- Fe3ScB4(1 1 0) surface [Cmcm, orthorhombic]: ML-r2SCAN vacuum work function 3.9 eV
- CdCl2(0001)/ScAl3N4(010) [wurtzite (11-20)]: ML-r2SCAN+rVV10 with HSE06 band edges VBO (CdCl2 − ScAl3N4) -2.8 eV
- SrGeN2 [I-42d, tetragonal]: ML-r2SCAN shear modulus μ 57 GPa
- TaVMo [Imma], (100) surface: ML-r2SCAN E_surf 3.3 J m⁻²